Estimates, from a fitted model

For each compound: ML-estimated E_g [electron volts]; ML-estimated shear modulus [gigapascals]; ML-estimated thermal conductivity k [W/(m K)]; ML-estimated bulk modulus [GPa]; ML-estimated optical dielectric constant
ZnIn2Se2.8Te1.2 is 1.7 18.5 1.79 35.5 7.1
Na₀.₆₅Rb₀.₃₅AsS₂ is 2.3 9.6 1.04 17.3 4.89
InCuS₀.₁₉Se₁.₈₁ is 1.0 22.3 2.79 58 8.0
Sn₄ZnNa₂P₆O₂₅ is 4.7 47.3 3.39 89 2.67
Na₀.₄K₁.₆VCuSe₄ is 1.4 9.4 0.89 21.7 5.6
ZnAg₂SiSe₄ (Pc, #7) is 2.4 17.4 0.417 55 6.4
Zn₁.₀₆Cu₀.₅₂₂₅Ag₁.₅₆₇₅Ge₀.₉₅Se₄ is 1.5 19.6 0.69 55 7.9
Ge₀.₇Si₀.₃S₃ is 2.8 10.2 2.36 14.3 4.93
CaSrGeS₄ is 3.3 21.0 1.44 40.6 4.74
Ce₀.₆₂Sm₀.₃₈O₁.₈ is 3.2 75 5.1 168 5.1
Ga₂Zn₃As₄ is 1.2 39.8 3.27 67 12.5
Sm₀.₉₅La₀.₀₅CrO₃ (Pnma, #62) is 3.1 104 3.89 194 4.86
H0.94O0.06I is 3.1 3.76 1.30 7.4 3.90
ZnO0.77S0.23 is 2.9 40.1 10.9 117 4.16
Al₀.₇₅In₀.₂₅As₀.₇₆Sb₀.₂₄ is 1.7 34.7 6.6 67 9.4
Al₁.₉₅La₀.₀₅O₃ is 7.9 130 13.0 221 3.10